Approximate values from a learned model for possibly hypothetical materials.

According to an ML model of a dielectric-dependent hybrid + SOC, K0.5Ag0.5NbO3/KTaO3 on Sr0.5Pb0.5Sn0.75Ti0.25O3(001) (remark: this method failed a lab check) has a CBO (KTaO₃ − K₀.₅Ag₀.₅NbO₃) of 0.6 eV.